{"compound": "IrS₃Sc", "space_group": "P2₁/c, no. 14", "method": "ML-DFT-HSE06", "estimated Eg [eV]": 1.70}
{"compound": "Bi₂BrISTe", "space_group": "Cmcm, no. 63", "method": "ML-DFT-HSE06", "estimated Eg [eV]": 1.38}
{"compound": "Fr5Zn3PIBr6F", "space_group": "P-1", "method": "ML-HSEsol", "estimated Eg [eV]": 3.19}
{"compound": "Ga₄Gd₁₂O₃₅S₃Sc₆", "space_group": "Cc, no. 9", "method": "ML-DFT-HSE06", "estimated Eg [eV]": 3.79}